Formula, Space group, Case, Theory, Result
ZrAuTi, I422, -, ML-r2SCAN, maximum plasma energy ħω_p 2.75 eV
YIn2Si3Ag5Pd2, Imm2, -, ML-r2SCAN, reflectance at the dip 48.8 %
Ba(110) in contact with orthorhombic perovskite-type LaInO3(001), -, -, ML-r²SCAN+rVV10, interfacial distance 1.70 angstrom
CaMgGa2Cu2Te6, Cm, at 300 K, ML-r²SCAN+rVV10, lattice thermal conductivity κL 1.32 W/mK